ML estimates for real and hypothetical materials (not simulated directly)

1. In0.5Ga0.5As/MgS0.5625Te0.4375 heterojunction, pseudomorphic on InP(110): ML-HSE06 with spin–orbit coupling (remark: this method failed a lab check) VBO (In0.5Ga0.5As relative to MgS0.5625Te0.4375) 1.0 eV
2. Fm-3m CoSi2(111)/I4_1/a NbO2(101) junction: ML-r2SCAN+rVV10 (remark: this method failed a lab check) ideal work of separation 1.6 J m-2
3. Sc2Nd2BaO7 (space group #136): ML-DFT (r2SCAN) electron effective mass 1.0 m_0
4. P4/nmm BaHBr(001) deposited on Pm-3m Ca3BiN(100): ML-r2SCAN+rVV10 with HSE06 band edges VBO (BaHBr relative to Ca3BiN) -4.0 eV
5. Hg0.625Cd0.375Te/MgTe heterojunction, pseudomorphic on CdTe(001): ML-HSE06 with spin–orbit coupling (remark: this method failed a lab check) CBO (MgTe relative to Hg0.625Cd0.375Te) 1.7 eV
6. glassy Sb64Te36: ML-r2SCAN+rVV10 (remark: a learned potential made the glass) mass density 6.1 g/cm^3
7. HfS3 (space group #63), Se-for-S substitution (SeS), at the defect's most favorable μ limit: ML-r2SCAN+rVV10 with HSE06 band edges (remark: further charges may be stable) defect formation energy at mid-gap 0.1 eV
8. V24ZnSr11O72 (space group #6): ML-hybrid DFT (HSE06) estimated bandgap 4.2 eV
9. AlAgSi2As4 (space group #82): ML-DFT (r2SCAN) shear modulus of elasticity 40 GPa
10. amorphous Si57Al43 oxide: ML-DFT (r2SCAN) (remark: a learned potential made the glass) formation energy -3.0 eV/atom
11. C18H14BrNO (space group #4): ML-hybrid DFT (HSE06) electronic dielectric constant 3.0
12. K3TcO3 (space group Cmcm): ML-r2SCAN, without spin-orbit coupling, over all directions electron effective mass 14 m_0
13. V2Yb6TeO17 (space group #148): ML-DFT (r2SCAN) hole effective mass 12 m_0
14. ZnCeN2(010) slab (space group #33): ML-DFT (r2SCAN) E_surf 1.1 J m-2
15. YHfPt4Ga2 (space group P-6m2), neutral Y vacancy, Y-rich: ML-DFT (r2SCAN) defect formation energy 4.9 eV
16. stack with a mixed oxide of gallium (75%) and calcium (25%) between amorphous SiO2 and amorphous HfO2: ML-DFT (r2SCAN) (remark: a learned potential made the glass; this method failed a lab check; the HfO2 is largely crystalline) Vth shift -0.21 V
17. glassy Al0.64Si0.36OxNy (N/(N+O) = 0.36): ML-DFT (r2SCAN) (remark: a learned potential made the glass) estimated gap with tail states 3.3 eV
18. InMgAgSe3 (space group #8): ML-r2SCAN+U and PBEsol+U ε(0) 10
19. Cu3CdMnSbO6 (space group C2): ML-hybrid DFT (HSE06) estimated bandgap 1.5 eV
20. PrAtF2 (space group #164): ML-r2SCAN+rVV10 E_form -3.4 eV/atom
21. Cr in the Ni matrix (T = 700 K): ML-DFT (r2SCAN) grain-boundary segregation free energy ΔG_seg -0.2 eV
22. Cu2In6Sr6BaSe17 (space group #38): ML-r2SCAN+rVV10 r2SCAN-BTE orientationally averaged lattice thermal conductivity at room temperature in the isotopically pure limit 0.6 W/(m K)
23. ScInO2(0001) slab (space group #166): ML-r2SCAN+rVV10 E_vac − EF 4.1 eV
24. Ga on CdZnTe2(110): ML-DFT (r2SCAN) interfacial energy 0.5 J m-2